Learned estimates of DFT results for possibly hypothetical materials (not first-principles results):

ML-r²SCAN+rVV10 predicts that amorphous 60ZnO-32MgO-8ZrO2 (mol%) (remark: a learned potential made the glass) has a formation energy of -2.2 eV/atom.
ML-r²SCAN+rVV10 predicts that a-Si71C22H7 (2.420 g/cc) (remark: a learned potential made the glass) has a formation energy of 0.2 eV/atom.
ML-r²SCAN+rVV10 predicts that amorphous Si77Ca23 oxynitride with 25% N (remark: a learned potential made the glass) has a formation energy of -2.6 eV/atom.
ML-r²SCAN+rVV10 predicts that a-Ga25As24Te51 (remark: a learned potential made the glass) has a formation energy of -0.1 eV/atom.
ML-r²SCAN+rVV10 predicts that amorphous Ta45Ti32Bi23 oxide (remark: a learned potential made the glass) has a formation energy of -2.8 eV/atom.
ML-r²SCAN+rVV10 predicts that a-Si0.65B0.35O0.801N0.683 (remark: a learned potential made the glass) has a formation energy of -1.9 eV/atom.
ML-r²SCAN+rVV10 gives a-Al48H26N26 (2.098 g/cc) (remark: a learned potential made the glass) a formation energy of -1.0 eV/atom.
ML-r²SCAN+rVV10 predicts that amorphous Ta70H25Al5 oxide (remark: a learned potential made the glass) has a formation energy of -2.8 eV/atom.
ML-r²SCAN+rVV10 predicts that amorphous 73.9Al2O3-26.1MgO (mol%) (remark: a learned potential made the glass) has a formation energy of -3.2 eV/atom.
ML-r²SCAN+rVV10 gives Ta metallic glass (3.365 g/cc) (remark: a learned potential made the glass) a formation energy of 0.4 eV/atom.
ML-r²SCAN+rVV10 gives amorphous Al51Si44P5 oxide (remark: a learned potential made the glass) a formation energy of -3.0 eV/atom.
ML-r2SCAN meta-GGA predicts that Zr54Pd46 metallic glass (remark: a learned potential made the glass) has a formation energy of -0.5 eV/atom.
ML-r²SCAN+rVV10 gives amorphous 38.3B2O3-58.2SiO2-3.5K2O (mol%) (remark: a learned potential made the glass) a formation energy of -2.7 eV/atom.
ML-r²SCAN+rVV10 gives a-Ge38Sb12Te26Se24 (remark: a learned potential made the glass) a formation energy of 0.0 eV/atom.
ML-r2SCAN meta-GGA gives Co87B9Ga4 metallic glass (remark: a learned potential made the glass) a formation energy of 0.1 eV/atom.
ML-r²SCAN+rVV10 gives amorphous C50B29N21 at 2.236 g/cm³ (remark: a learned potential made the glass) a formation energy of 0.0 eV/atom.
ML-r²SCAN+rVV10 predicts that a-Si0.43Sr0.38Al0.19O0.795N0.487 (remark: a learned potential made the glass) has a formation energy of -2.4 eV/atom.
ML-r²SCAN+rVV10 gives amorphous Al71B15Mg9Si5 oxide (remark: a learned potential made the glass) a formation energy of -3.1 eV/atom.
ML-r²SCAN+rVV10 gives a-Si28Ga9Te37Ge26 (remark: a learned potential made the glass) a formation energy of 0.0 eV/atom.
ML-r²SCAN+rVV10 gives a-W7Te48S45 (remark: a learned potential made the glass) a formation energy of 0.0 eV/atom.
ML-r²SCAN+rVV10 predicts that amorphous Sn63Al27Hf10 oxide (remark: a learned potential made the glass) has a formation energy of -2.3 eV/atom.
ML-r²SCAN+rVV10 predicts that a-Si0.61B0.34Te0.05O0.579N0.834 (remark: a learned potential made the glass) has a formation energy of -1.6 eV/atom.
ML-r²SCAN+rVV10 gives a-Al0.56Si0.33B0.11O0.815N0.567 (remark: a learned potential made the glass) a formation energy of -2.2 eV/atom.
ML-r2SCAN meta-GGA gives Ni66Cu26Si8 metallic glass (remark: a learned potential made the glass) a formation energy of 0.0 eV/atom.
ML-r²SCAN+rVV10 predicts that amorphous 79.6SiO2-15.7SnO2-4.7Ta2O5 (mol%) (remark: a learned potential made the glass) has a formation energy of -2.8 eV/atom.
ML-r²SCAN+rVV10 gives a-As16Sb59Te25 (remark: a learned potential made the glass) a formation energy of 0.1 eV/atom.
ML-r²SCAN+rVV10 gives amorphous Se65Y25Al10 oxide (remark: a learned potential made the glass) a formation energy of -1.9 eV/atom.
ML-r²SCAN+rVV10 predicts that amorphous 41.8HfO2-26.4SnO2-22MgO-9.9Nb2O5 (mol%) (remark: a learned potential made the glass) has a formation energy of -3.0 eV/atom.
ML-r²SCAN+rVV10 predicts that amorphous 71.5GeO2-11.7Al2O3-16.8SrO (mol%) (remark: a learned potential made the glass) has a formation energy of -2.2 eV/atom.
ML-r²SCAN+rVV10 gives amorphous 44.9In2O3-31.9ZnO-23.2SiO2 (mol%) (remark: a learned potential made the glass) a formation energy of -2.0 eV/atom.
ML-r²SCAN+rVV10 gives amorphous N67H33 at 2.713 g/cm³ (remark: a learned potential made the glass) a formation energy of 0.1 eV/atom.
ML-r2SCAN meta-GGA gives amorphous Zr21Co52Mo19Ta8 (remark: a learned potential made the glass) a formation energy of 0.1 eV/atom.